Estimated by a model fitted to DFT

estimated r²SCAN gives O migration by the vacancy mechanism in SiC [F-43m] (3C, on Si's site, paired with a vacancy of Si, charge +2) a migration barrier of 7.34 eV. ML-estimated HSE predicts that the Mg–I complex (MgHf–IO) in monoclinic hafnium oxide has a binding energy Eb for (I_O–Mg_Hf)⁺¹ from I_O⁺¹ + Mg_Hf⁰ (positive if bound) of 2.99 eV. ML-estimated HSE gives the vacancy–S complex (VO–SO) in corundum (alumina) a binding energy Eb for (S_O–V_O)⁻² from S_O⁰ + V_O⁻² (positive if bound) of 0.98 eV.